These calculated values have been blurred a little, so none is exact.

The approximate DFT (r2SCAN) energy of segregation to the interface from within Si0.75Ge0.25 for interstitial F at the Si0.75Ge0.25/Si(110) interface (0.6×10¹⁴ cm⁻²) (remark: the alloy is an ordered stand-in) is about 0.02 eV.
In the case of tellurium replacing germanium or silicon at the interface between the Ge layer and the Si0.25Ge0.75(001) substrate (1.59×10¹⁴ cm⁻²) (remark: the alloy is an ordered stand-in), the energy of segregation to the interface from within Si0.25Ge0.75 from approximate DFT (r2SCAN) is 0.01 eV.
In the approximate hybrid DFT (HSE06) description of Bi substituting for Ge at the interface between GaAs and the Ge(110) substrate (1.46×10¹⁴ cm⁻²), the segregation energy relative to bulk germanium is 0.0 eV.
If you need the segregation energy relative to bulk silicon for Cu as an interstitial at the interface of Si0.5Ge0.5 on Si(001) (0.84×10¹⁴ per cm²) (remark: another sort of site lies lower; the alloy is an ordered stand-in), approximate DFT (r2SCAN) gives about -0.02 eV.
With the approximate DFT (r2SCAN) functional, the energy of segregation to the interface from within Si0.25Ge0.75 for selenium replacing germanium or silicon at the interface between the Ge layer and the Si0.25Ge0.75(001) substrate (0.79×10¹⁴ cm⁻²) (remark: the alloy is an ordered stand-in) works out to about 0.0 eV.
Note that the approximate DFT (r2SCAN) segregation energy relative to bulk silicon for interstitial Cl at the Ge/Si(110) interface (1.59×10¹⁴ cm⁻²) (remark: another sort of site lies lower) is -0.21 eV.
Checked the approximate DFT (r2SCAN) energy of segregation to the interface from within In0.5Al0.5As for Sc replacing Al, Ga or In at the interface of In0.5Al0.5As grown on (001) In0.5Ga0.5As (1.44×10¹⁴ cm⁻²) and got -0.08 eV.
With exchange and correlation described by approximate DFT (r2SCAN), the energy of segregation to the interface from within Si0.5Ge0.5 for Na as an interstitial at the interface of Si0.5Ge0.5 on Ge(001) (0.78×10¹⁴ per cm²) (remark: the alloy is an ordered stand-in) is -0.02 eV.
The value we adopt for the approximate hybrid DFT (HSE06) energy of segregation to the interface from within GaSb of Ge in place of Ga at the interface of InAs on GaSb(001) (1.33×10¹⁴ per cm²) is about 0.07 eV.
[approximate DFT (r2SCAN)] The energy of segregation to the interface from within GaAs for interfacial Ge occupying Al or Ga lattice sites in the AlAs/GaAs(001) heterostructure (1.56×10¹⁴ cm⁻²) is -0.05 eV.
